Calculated results with some random noise added

{"formula": "monoclinic HfO2", "case": "C on the O sublattice as a nearest neighbour of Ca occupying one Hf site", "xc": "approximate HSE06", "-3/-4 transition level relative to the CBM (downward) [eV]": 1.93}